Surrogate-model predictions

4H-SiC, sulfur in place of one silicon atom beside fluorine at a carbon site by surrogate HSE06 (remark: shallow levels aren't counted) => position of the +1/0 level above the VBM 2.44 eV